Crystal; Symmetry; System; Theory; Remark; Result
AuPdAgCa8; P31m, No. 157; -; ML-r2SCAN, from the Fermi surface; -; mean plasma frequency 2.65 eV
Tl(0001) on LiCl(110) (rock salt structure); -; -; ML-r2SCAN+rVV10 with HSE06 band edges; -; electron barrier 3.47 eV
yttrium tungstate (Y2W3O12); Pbcn, No. 60; hydrogen interstitial; an ML model of the study of a defect (r2SCAN, against HSE06's band edges); further charges may be stable; defect's formation energy in mid-gap, under the growth that favours it 0.91 eV
Cu2Cd2SiGe; Pmn2_1, No. 31; -; ML-r2SCAN; -; plasma frequency 5.25 eV
Sn2Hf2Sb2P(0001); P-3m1, No. 164; -; an ML model of the study of adsorption in HSE06 (starting from r2SCAN's structures); -; adsorption energy of H by HSE06 0.23 eV
double-layer AuSe; -; -; ML-r2SCAN+rVV10; this method failed a lab check; work of separation 0.400 J/m²
C5H5AlBr3N; P21/c; (110) surface; ML-r2SCAN; -; ionization potential 6.69 eV
Zn2NbBa6; Immm, No. 71; -; ML-r2SCAN; -; energy of formation 0.05 eV per atom
Ac2MgCrO6; P21/c; -; ML-PBEsol+U; -; electronic permittivity 6.15
Re2LaGeH; Cmcm, No. 63; -; ML-r2SCAN+rVV10; -; bulk modulus 159 GPa
cubic Si(100) with a tetragonal Si3Ge(110) [diamond structure (100)] overlayer; -; -; ML-r2SCAN+rVV10 with HSE06 band edges; -; valence offset (film less substrate) 0.12 eV
Y2Hf5V2Bi2C3; P-3m1; -; ML-r2SCAN; -; shear modulus 72 GPa
TlU8K7O28(10-3); P2_1/c, No. 14; from the bulk band edges; ML-HSE06; -; ionization potential 6.18 eV
β-Al1.5In0.5O3–β-AlGaO3 heterointerface on β-Al1.25Ga0.75O3(010); -; -; an ML model of a dielectric-dependent hybrid with spin–orbit coupling; this method failed a lab check; hole barrier from the first layer into the second -0.19 eV
Bi3V5Na2S12O6; P2/m, No. 10; molybdenum-for-vanadium substitution; ML-r2SCAN with HSE06 band edges; further charges may be stable; transition level above valence band (0/-1) 1.56 eV
K0.5Ag0.5Ta0.75Nb0.25O3–SrTiO3 heterointerface on SrSnO3(001); -; -; an ML model of a dielectric-dependent hybrid with spin–orbit coupling; this method failed a lab check; electron barrier from the first layer into the second 0.11 eV